These calculated values have been blurred a little, so none is exact

formula	symmetry	case	functional	remark	thermodynamic charge transition level (+5/+4) from the valence band [eV]
monoclinic HfO2	P21/c	C substituting for O and the Cu interstitial side by side	approximate HSE06	C_O–Cu_i(+5) may not be converged; the host may rearrange around C_O–Cu_i(+4); a level of C_O–Cu_i may be missing	2.88